* Rb2CeUTe4 in P2/m: ML-r2SCAN+rVV10 mean electron effective mass 6 electron masses